# Machine-learning estimates for possibly hypothetical materials

Calculations on BeC$_{2}$Sc$_{2}$ (I4mm) with ML-DFT (r2SCAN) yield a plasma frequency of 2.17 eV.
Calculations on AlHNi$_{2}$O$_{3}$ (I4mm) with ML-DFT (r2SCAN) yield a formation energy of -1.61 eV/atom.
Calculations on a pair of B_Ge and Ge_B antisite defects in B$_{2}$GeO$_{5}$ (P1) (charge: 0) with ML-DFT (r2SCAN) yield an energy to exchange two nearby atoms of 0.83 eV.
Calculations on Pd$_{5}$ScSn (P$\bar{6}$m2) with ML-r²SCAN+rVV10 yield an estimated band gap of 0.00 eV.
Calculations on F$_{5}$MgSb (C2/c) with ML-hybrid DFT (HSE06) yield an estimated band gap of 5.95 eV.
Calculations on Al$_{12}$Fe$_{6}$Nb$_{3}$Ta$_{9}$Ti$_{2}$ (Pnma) with ML-DFT (r2SCAN) yield an estimated band gap of 0.00 eV.
With ML-r²SCAN+rVV10 with HSE06 band edges, we obtain for TiAl$_{3}$(112) on ZnGeAs$_{2}$(101) (remark: this method failed a lab check) an electron barrier of 0.73 eV.
Calculations on Ca2TaMoO6 (P21/m) with ML-r²SCAN+U (remark: without LO-TO splitting) yield a highest zone-center phonon frequency of 816 cm-1.
With ML-DFT (r2SCAN), we obtain for a pair of Sr_Mn and Mn_Sr antisite defects in MnO$_{6}$Sr$_{4}$ (R$\bar{3}$c) (charge: 0) an energy to exchange two nearby atoms of 4.65 eV.
Calculations on Al$_{2}$Fe$_{5}$Ge (I$\bar{4}$m2) with ML-DFT (r2SCAN) (remark: without LO-TO splitting) yield a highest zone-center phonon frequency of 361 cm-1.
Calculations on GeHf$_{2}$N$_{3}$ (F$\bar{4}$3m) with ML-r²SCAN, from the Fermi surface yield a mean plasma frequency of 4.56 eV.
Calculations on Fe(110) on BaO-ended BaSnO3(001) (cubic perovskite structure) with ML-r²SCAN+rVV10 with HSE06 band edges yield an electron barrier of -0.62 eV.
With ML-DFT (r2SCAN), we obtain for amorphous In$_{0.16}$S$_{0.84}$ (remark: a learned potential made the glass) a static dielectric constant of 9.2.
Calculations on monolayer PtSe2 on Nb2CS2 with ML-r²SCAN+rVV10 yield a unrelaxed work of separation of 0.31 J/m².
Calculations on La6PtP2Se3 (C2/m) with ML-r²SCAN+rVV10 yield a formation energy of -1.98 eV/atom.
With ML-RPBE, we obtain for Al$_{7}$La$_{2}$Pd(001) surface (I4$_{1}$md) an adsorption energy of H by RPBE of -0.38 eV.
Calculations on Cu$_{3}$Ir$_{9}$K$_{3}$La$_{7}$O$_{37}$ (R$\bar{3}$m) with ML-DFT (r2SCAN) yield an estimated band gap of 0.00 eV.
Calculations on a CdMgS (Cd fraction 0.5625)/GaAsSb (Sb fraction 0.5) heterostructure, coherently strained to (110)-oriented GaAs with ML-HSE06 with spin–orbit coupling (remark: this method failed a lab check) yield a hole barrier from the first layer into the second of -2.37 eV.
With ML-hybrid DFT (HSE06), we obtain for Be$_{2}$CrHfMn$_{2}$O$_{10}$(11$\bar{2}$) surface (P1) (from the bulk band edges) an ionization energy of 7.60 eV.
With ML-DFT (r2SCAN), we obtain for Ga$_{2}$PdZr(001) surface (Pnma) a surface energy of 1.61 J/m2.
With ML-r²SCAN+rVV10, we obtain for CdZnSi2P4 (I-4) a shear modulus of 50 GPa.
With ML-r²SCAN+rVV10, we obtain for Au$_{6}$PuSb$_{3}$Se$_{12}$Y$_{2}$ (C2/m) a mean electron effective mass of 1.45 m_e.
With ML-DFT (r2SCAN), we obtain for Al and S on each other's sites in SAl3 (I4/mmm) (charge: 0) an energy to exchange two nearby atoms of 1.33 eV.
Calculations on Ca2NiGe (R3m) with ML-hybrid DFT (HSE06) yield an estimated band gap of 0.00 eV.